Estimated by a model fitted to DFT

[estimated r2SCAN+rVV10] P-6m2 NbN(10-10) on Pnnm InS(010) (remark: this method failed a lab check: work of separation): work of separation (WoS) = 0.7 J/m2
[estimated r2SCAN+rVV10] cubic BaMoO3(111)/orthorhombic InVO4(010) interface (remark: this method failed a lab check: work of separation): work of separation (WoS) = 2.5 J/m2